Surrogate-model predictions

ML-predicted HSE06 gives Zr on Si's site next to interstitial K in beta-Si3N4 in P63/m a complex binding energy (isolated defects minus complex) for (Zr_Si–K_i)^-1 from Zr_Si^-2 + K_i^+1 of 1.98 eV.